Approximate values from a learned model for real and hypothetical materials (not calculations)

ML-r2SCAN gives Ba2NiP3 [P21/c, No. 14] a resistivity–mean free path product along the best axis of 28.6 ×10⁻¹⁶ Ω m².
ML-r2SCAN predicts that LaIrCrGe2 [P4/nmm, No. 129] has a resistivity–mean free path product along the best axis of 16.7 ×10⁻¹⁶ Ω m².
ML-r2SCAN predicts that Re2O2F3 [C2/c, No. 15] has a resistivity–mean free path product along the best axis of 23.4 ×10⁻¹⁶ Ω m².
ML-r2SCAN gives Pd8Sr3 [C2/m, No. 12] a resistivity–mean free path product along the best axis of 22.1 ×10⁻¹⁶ Ω m².
ML-r2SCAN predicts that W2RuB6 [Cmcm, No. 63] has a resistivity–mean free path product along the best axis of 11.7 ×10⁻¹⁶ Ω m².
ML-r2SCAN gives Y2RhGe [P21/m, No. 11] a resistivity–mean free path product along the best axis of 16.1 ×10⁻¹⁶ Ω m².
ML-r2SCAN gives Ti3W2MoC4 [Amm2, No. 38] a resistivity–mean free path product along the best axis of 14.6 ×10⁻¹⁶ Ω m².
ML-r2SCAN predicts that ZrPdPtAu [I-4m2, No. 119] has a resistivity–mean free path product along the best axis of 14.1 ×10⁻¹⁶ Ω m².